Learned estimates of DFT results for materials that may not exist.

We ran ML-r2SCAN+rVV10 on the MnSb2Te4 bilayer (remark: this method failed a lab check) and found that its work of separation is 0.314 J/m².